Approximate values: calculated results with some random noise added.

In approximate DFT (r2SCAN), the segregation energy (from the interior of GaAs) associated with Sc in place of Ga or In at the interface of In0.25Ga0.75As on GaAs(001) (1.56×10¹⁴ per cm²) is -0.29 eV.
Note that the approximate DFT (r2SCAN) segregation energy (from the interior of GaAs) for interfacial As-site Te in the In0.25Ga0.75As/GaAs(001) heterostructure (2D concentration of 0.78×10¹⁴ atoms per cm²) is about -0.2 eV.
The table lists the approximate hybrid DFT (HSE06) segregation energy (from the interior of GaSb) for interfacial Ga-site Sc in the InAs/GaSb(001) heterostructure (2D concentration of 1.33×10¹⁴ atoms per cm²) as -0.01 eV.
What does approximate DFT (r2SCAN) give for the segregation energy (from the interior of Si0.75Ge0.25) of Br (interstitial) at the boundary between the Si0.75Ge0.25 layer and the underlying Si(110) (2D concentration of 0.6×10¹⁴ atoms per cm²) (remark: another sort of site lies lower; the alloy is an ordered stand-in)? about 0.01 eV.
Our approximate DFT (r2SCAN) estimate of the segregation energy (from the interior of In0.5Al0.5P) for interfacial P-site Bi in the In0.5Al0.5P/In0.5Ga0.5P(001) heterostructure (2D concentration of 0.78×10¹⁴ atoms per cm²) is -0.1 eV.
The segregation energy (from the interior of In0.5Ga0.5As) for substitutional Zn on the Al, Ga or In site at the In0.5Al0.5As/In0.5Ga0.5As(001) heterointerface (2D concentration of 1.44×10¹⁴ atoms per cm²), according to approximate DFT (r2SCAN), is about 0.03 eV.
